Surrogate-model predictions

Compound	Method	Remark	Work of separation W$_{sep}$ [J/m^2]
tetragonal NbRu(101) on a tetragonal Ni$_{3}$P(110) substrate	surrogate r2SCAN+rVV10	-	3.91
Pm-3m Ni3Si(100) on Pm-3m Ca3PN(100)	surrogate r2SCAN+rVV10	this method failed a lab check: work of separation	2.15
pyrite-type PdSb$_{2}$(100) on a cubic Li$_{2}$AgSb(100) substrate	surrogate r2SCAN+rVV10	this method failed a lab check: work of separation	1.03
hexagonal PdTe(10$\bar{1}$1) on a hexagonal LaZn$_{5}$(11$\bar{2}$1) substrate	surrogate r2SCAN+rVV10	-	2.21
cubic HfRu(110) on an orthorhombic Ge$_{2}$ON$_{2}$(110) substrate	surrogate r2SCAN+rVV10	this method failed a lab check: work of separation	2.9
body-centered cubic K(111) on a hexagonal Pt$_{2}$Si$_{3}$(0001) substrate	surrogate r2SCAN+rVV10	-	1.14
tetragonal CoGa$_{3}$(100) on a hexagonal Sm(0001) substrate	surrogate r2SCAN+rVV10	-	2.9
low-temperature CrI$_{3}$(0001) on a trigonal CaMg$_{2}$N$_{2}$(0001) substrate	surrogate r2SCAN+rVV10	-	0.41
cubic GaP(110) on a zinc-blende AgI(100) substrate	surrogate r2SCAN+rVV10	-	0.42
I4/mmm BaO2(001) on Fm-3m SnTe(110)	surrogate r2SCAN+rVV10	-	0.37
Au(001) on Al-ended Ti$_{2}$AlN(0001)	surrogate r2SCAN+rVV10	this method has passed no lab check, and failed one on pairs that react	3.13
K(110) on N-ended tungsten carbide-type TaN(0001)	surrogate r2SCAN+rVV10	this method has passed no lab check, and failed one on pairs that react	2.01
NaCl-type HgPo(100) on a chalcopyrite CuInTe$_{2}$(001) substrate	surrogate r2SCAN+rVV10	this method failed a lab check: work of separation	0.83
orthorhombic Hf$_{3}$AlN(001) on a NaCl-type TbAs(100) substrate	surrogate r2SCAN+rVV10	-	2.04
Zn(0001) on brookite-type TiO$_{2}$(001)	surrogate r2SCAN+rVV10	this method failed a lab check: a work of adhesion's change between two substrates	0.68
skutterudite CoSb$_{3}$(110) on a cubic K$_{2}$O(110) substrate	surrogate r2SCAN+rVV10	-	1.45
β-Co(111) on a bct Pa(101) substrate	surrogate r2SCAN+rVV10	-	5.07
F-43m ZnSe(110) on P21/m Bi2In4S9(100)	surrogate r2SCAN+rVV10	-	0.48
hexagonal TaB$_{2}$(10$\bar{1}$2) on an orthorhombic YSi(001) substrate	surrogate r2SCAN+rVV10	-	2.52
cubic LaPt$_{2}$(110) on a cubic MgPd(110) substrate	surrogate r2SCAN+rVV10	-	2.37
Pbcn AlTaO4(010) on C2/c BiO2(001)	surrogate r2SCAN+rVV10	-	1.15
cubic YB$_{6}$(110) on a CrSi2-type TaGe$_{2}$(10$\bar{1}$0) substrate	surrogate r2SCAN+rVV10	-	3.01
P63/mmc Mg(0001) on I4/mmm TiAl3(001)	surrogate r2SCAN+rVV10	-	2.21
α-GaF$_{3}$(10$\bar{1}$4) on an orthorhombic Pb$_{3}$O$_{4}$(100) substrate	surrogate r2SCAN+rVV10	-	1